Predictions of a model fitted to DFT for known or invented materials:

formula	space group	system	theory	remark	result
Pt	I41/amd	dilute V solute	ML-r2SCAN meta-GGA	-	heat of solution from its element -2.59 eV
Y$_{3}$Si$_{2}$O$_{6}$Cl$_{5}$	C2/m	-	ML-r2SCAN meta-GGA	-	mean electron effective mass 1.80 electron masses
glassy Sn$_{0.54}$In$_{0.32}$Ga$_{0.14}$O$_{1.77}$	-	-	ML-r2SCAN meta-GGA	a learned potential made the glass	static dielectric constant 14.8
glassy Ge$_{49}$Se$_{35}$Sb$_{16}$	-	-	ML-r²SCAN+rVV10	a learned potential made the glass	formation energy -0.02 eV/atom
amorphous SiO$_{2}$/HfO$_{2}$ stack with an oxide layer whose cations are 75% terbium and 25% calcium	-	-	ML-r2SCAN meta-GGA	a learned potential made the glass; this method failed a lab check; the HfO2 is largely crystalline	threshold shift -0.559 V
Hf$_{2}$Ir	P6$_{3}$/mmc	Ir hopping between interstitial positions, path: the easiest	ML-r²SCAN on a learned potential's paths	-	migration barrier 1.11 eV
interface of Hg$_{x}$Mg$_{1-x}$S (x = 0.25) with In$_{0.125}$Al$_{0.875}$As$_{0.125}$P$_{0.875}$ (substrate: GaAs(001))	-	-	ML-HSE06 + SOC	this method failed a lab check	hole barrier from the first layer into the second -1.10 eV
Ta$_{3}$Mn$_{6}$InPd$_{36}$W$_{2}$	Pm	-	ML-r2SCAN meta-GGA	-	predicted band gap 0.00 eV
GeTeS	P21/c	(100) surface	ML-r²SCAN+rVV10	-	ionization potential 5.59 eV
Ca$_{3}$Hf$_{3}$Al$_{2}$Co$_{4}$	P4/mmm	-	ML-r2SCAN meta-GGA	-	formation energy -0.20 eV per atom
Pu$_{2}$V	Pnma	-	ML-r2SCAN meta-GGA	-	formation energy 0.08 eV per atom
Ca$_{3}$Au deposited on AlGaSb$_{2}$(110)	-	-	ML-r²SCAN with HSE06 band edges	this method failed a lab check	electron barrier 0.24 eV
YB$_{2}$ deposited on ZnO(10$\bar{1}$0)	-	-	ML-r2SCAN meta-GGA	-	interface energy -2.58 J/m²
Bi$_{3}$In on amorphous Al$_{2}$O$_{3}$	-	-	ML-r2SCAN meta-GGA	a learned potential made the glass	unrelaxed work of separation 0.32 J/m²
AuZn(111) (Pm$\bar{3}$m)/Bi$_{2}$Te$_{2}$Se(0001) (R$\bar{3}$m) interface	-	-	ML-r²SCAN+rVV10	this method failed a lab check	work of separation 0.71 J/m²
Sm2CoSnO6	P21/c	-	ML-r²SCAN+U and HSE06	-	electronic permittivity 4.22